crystal  space group  theory  imaginary part of the interband dielectric function at 0.5 eV
ScZr6Ti intermetallic  Amm2, #38  ML-r²SCAN  69
barium cobalt gallium germanide (Ba3CoGa3Ge2)  P-62m, #189  ML-r²SCAN  22.6
CaSc12AlIr3Au4  P21/m, #11  ML-r²SCAN  57
PbSbTe2  P4/mmm, #123  ML-r2SCAN+rVV10  44.1
Ru2Al2Si  I4mm  ML-r²SCAN  3.34
Sc4Mn2Cu2NiAs9  Cm, #8  ML-r²SCAN  47
CaScAlCu intermetallic  P4/mmm, #123  ML-r²SCAN  46
ScNiIrAu intermetallic  I-4m2, #119  ML-r²SCAN  39.0
Mn2NiPd6RuAu5  Immm, #71  ML-r²SCAN  82
TiPdZnIn intermetallic  F-43m, #216  ML-r²SCAN  7.9
Ta2NiTe4S2  C2/m, #12  ML-r2SCAN+rVV10  10.8
La3Zr6Zn2 intermetallic  Im-3m, #229  ML-r²SCAN  103